Learned estimates of DFT results for possibly hypothetical materials:

According to ML-HSE06, Li2NiO8S2 (No. 2) has an electronic dielectric constant of 2.55.

At the ML-r2SCAN+U and PBEsol+U level, ScSeTe (No. 2) shows an electronic dielectric constant of 14.9.

According to ML-r²SCAN, N2Tb4Te3 (No. 52) has a r2SCAN-calculated ε_inf of 7.82.

According to ML-r²SCAN, AlO4Sb (No. 65) has an electronic dielectric constant of 3.70.

At the ML-HSE06 level, CaGe7N10 (No. 7) shows an electronic dielectric constant of 4.42.

According to ML-r2SCAN and r2SCAN+rVV10, Li3Ce2PuS6 (lithium cerium plutonium sulfide) (No. 2) has an electronic dielectric constant of 5.71.

At the ML-r2SCAN and r2SCAN+rVV10 level, KGaBr3 (P-3) shows an electronic dielectric constant of 3.19.

According to ML-HSE06, Mg11As4Se5 (I-4m2) has an electronic dielectric constant of 5.55.

At the ML-HSE06 level, RbH3Te2O6 (P21/c) shows an electronic dielectric constant of 3.09.

At the ML-r²SCAN level, MoO8SSi (No. 148) shows an electronic dielectric constant of 3.66.

According to ML-r2SCAN and HSE06, F6PdS (No. 2) has an electronic dielectric constant of 2.62.

According to ML-r²SCAN, FrFeS2 (C2/c) has a r2SCAN-calculated ε_inf of 4.74.

According to ML-HSE06, C14H8CuF4N4O4 (No. 2) has an electronic dielectric constant of 2.69.

At the ML-r²SCAN level, BiTiAsO5 (P-1) shows an electronic dielectric constant of 5.29.

According to ML-r²SCAN, AlBMg2O5 (No. 2) has an electronic dielectric constant of 2.86.

At the ML-r2SCAN+U and HSE06 level, Cr2Fe2MnO16W3 (No. 5) shows an electronic dielectric constant of 5.33.

At the ML-r2SCAN+U and HSE06 level, GeMnNi2O6 (No. 4) shows an electronic dielectric constant of 5.61.

At the ML-HSE06 level, SSb2Sr4 (No. 122) shows an electronic dielectric constant of 7.45.

According to ML-HSE06, Ag2Cs2F12GaMn2Tl (No. 148) has an electronic dielectric constant of 2.54.

At the ML-r2SCAN+U and PBEsol+U level, F12GeRa2Rh (No. 9) shows an electronic dielectric constant of 2.71.

At the ML-r2SCANh level, ZnTa2O6 (P-31m) shows an electronic dielectric constant of 4.55.

According to ML-HSE06, Cr2Gd2O10Sr2Ti (No. 14) has an electronic dielectric constant of 4.70.

According to ML-HSE06, B2Ba2O6Sr (No. 12) has an electronic dielectric constant of 2.99.

At the ML-r²SCAN level, LiTlCl4 (lithium thallium chloride) (No. 14) shows a r2SCAN-calculated ε_inf of 3.33.